Rough figures, taken from calculations and perturbed at random.

The approximate PBE0 data give the Eb (C_O× + Cl_O• → (C_O-Cl_O)•, positive means attraction) for C on O's site next to Cl on O's site in beta-Ga2O3 (C2/m) as about 0.17 eV.
Approximate PBE0 | a vacancy of La next to a vacancy of O in hexagonal La2O3 (P-3m1) | Eb (V_La′′′ + V_O•• → (V_La-V_O)′, positive means attraction) | 1.6 eV
The approximate HSE06 data give the Eb (Be_In′ + Mg_In′ + 2 h⁺ → (Be_In-Mg_In)×, positive means attraction) for Be on In's site next to Mg on In's site in zinc-blende InP (F-43m) as 0.3 eV.
The entry for a complex of a H interstitial defect and a La vacancy in hexagonal La₂O₃ (P-3m1) records the approximate HSE06 Eb (V_La′′′ + Hᵢ• → (V_La-Hᵢ)′′, positive means attraction) as 1.55 eV.
For a system consisting of a complex of a B substitutional on C and an Al substitutional on Si in 4H-SiC, the approximate HSE06 Eb (Fermi energy at the valence band edge, positive means attraction) is about 1.47 eV.
Method: approximate HSE06; property: Eb (C_Si′′ + Ge_Si′′ → (C_Si-Ge_Si)′′′′, positive means attraction); structure: a complex of a Ge substitutional on Si and a C substitutional on Si in beta-Si₃N₄ (remark: the host may rearrange around C_Si–Ge_Si(-4); some electrons of C_Si–Ge_Si(-4) may be the host's own; C_Si–Ge_Si(-4) may not be converged); value: about -0.23 eV.
For a system consisting of a complex of a F interstitial defect and a substitutional N impurity in diamond-cubic Ge (Fd-3m), the approximate HSE06 Eb (Fermi energy at the conduction band edge, positive means attraction) is about 0.83 eV.
At the approximate r2SCAN level, the Eb (Si_Al• + V_As′ → (Si_Al-V_As)×, positive means attraction) for a complex of an As vacancy and a Si substitutional on Al in cubic AlAs (remark: Si_Al–v_As can rearrange into a lower defect) is about 1.18 eV.
Applied to a complex of a H interstitial defect and a F substitutional on O in HfZrO₄ (Pc, atomically ordered alloy), approximate HSE06 gives the Eb (F_O• + Hᵢ• → (F_O-Hᵢ)••, positive means attraction) as about -0.1 eV.
With exchange and correlation described by approximate HSE06, the Eb (F_O• + Hᵢ• + h⁺ → (F_O-Hᵢ)•••, positive means attraction) for F on O's site next to interstitial H in α-Al2O3 (R-3c) (remark: a lower state of F_O–H_i(+3) may be missing) is about 0.4 eV.
For a complex of a H interstitial defect and a N substitutional on O in HfO₂ (Pca2₁), the Eb (N_O′ + Hᵢ• → (N_O-Hᵢ)×, positive means attraction) expected from approximate HSE06 is about 0.8 eV.
In this work, the Eb (Cu_Ga× + Mg_Ga′ → (Cu_Ga-Mg_Ga)′, positive means attraction) for a complex of a Mg substitutional on Ga and a Cu substitutional on Ga in zinc blende GaAs at the approximate r2SCAN level is 0.04 eV.
Applied to Al on Ga's site next to interstitial Ga in wurtzite GaN (P63mc) (remark: Al_Ga–Ga_i(+3) has rearranged away from the named sites), approximate HSE06 gives the Eb (Fermi energy at mid-gap, positive means attraction) as about 0.33 eV.
Within approximate HSE06, the Eb (Fermi energy at the valence band edge, positive means attraction) for a complex of a Hf substitutional on Al and a Hf substitutional on Al in theta-Al₂O₃ comes to -0.44 eV.
Approximate PBE0 predicts the Eb (N_O• + N_O•• → (N_O-N_O)•••, positive means attraction) for N on O's site next to N on O's site in cubic Y2O3 (Ia-3) to be about 4.0 eV.
Approximate HSE06 | a complex of a Ta substitutional on Hf and a Si substitutional on Hf in monoclinic HfO₂ | Eb (Si_Hf• + Ta_Hf• → (Si_Hf-Ta_Hf)••, positive means attraction) | -0.21 eV
System: a complex of an Y substitutional on Al and a Sc substitutional on Al in 2H-AlN; functional: approximate PBE0; Eb (Sc_Al× + Y_Al• → (Sc_Al-Y_Al)•, positive means attraction): about 0.1 eV.
Turning to a complex of a Mg substitutional on Al and a B substitutional on Al in wurtzite AlN, the approximate r2SCAN Eb (B_Al× + Mg_Al× → (B_Al-Mg_Al)×, positive means attraction) amounts to 0.90 eV.
